These calculated values have been blurred a little, so none is exact.

Entry for Be migration by the interstitial mechanism in SiGe (F-43m, ordered zinc-blende, charge +2): approximate HSE06 migration barrier (in all three dimensions) = 0.44 eV.
Estimated binding energy (positive if they attract) (between neutral defects) for a substitutional In impurity at the Ga site next to a substitutional Ca impurity at the Ga site (InGa–CaGa) in β-Ga2O3 (C2/m, monoclinic) (approximate HSE06): 0.4 eV.
For a system consisting of crystalline MoTiN2 on amorphous Al2O3 with 4.5 O/nm² between them (remark: a learned potential made the glass), the approximate r²SCAN unrelaxed work of separation is 3.5 J/m².
Approximate r2SCAN+rVV10 with HSE06 band edges | a vertical PtS2/MoSeTe heterostructure of monolayers | electron barrier from the lower sheet into the upper | -1.09 eV
According to approximate HSE06, the binding energy (positive if they attract) (between neutral defects) for an interstitial H atom next to a substitutional Al impurity (H_i–Al_Ge) in Ge-I equals 1.53 eV.
Approximate r²SCAN puts the metastable transition level above valence band (-2/-3) for an interstitial Cu atom next to a substitutional C impurity at the O site (Cu_i–C_O) in alpha-quartz SiO2 (P3221, trigonal) (remark: the host may rearrange around C_O–Cu_i(-3); C_O–Cu_i(-3) may not be converged) at 5.48 eV.
The approximate r2SCAN+rVV10 result for the unrelaxed work of separation of monolayer SnSe on Pt(111) (remark: the sheet didn't stay whole) is 1.3 J/m².
